Crystal & Space group & Functional & Poisson's ratio \\
\hline
C3Co7P3 & P6_3mc & ML-r2SCAN & 0.292 \\
Mn2Sb3O6Cl & P2/c & ML-r2SCAN+U & 0.338 \\
As3Ca7N2 & I4/mmm & ML-r2SCAN+rVV10 & 0.232 \\
Ca2HfTe4 & Pbam & ML-r2SCAN & 0.284 \\
cadmium peroxide & Pa-3 & ML-r2SCAN & 0.352 \\
Al3Rh2SbSc2 & Cm & ML-r2SCAN & 0.298 \\
AlAuPd3Si6 & I-4 & ML-r2SCAN & 0.354 \\
Sc2SeSn & Cmcm & ML-r2SCAN & 0.274 \\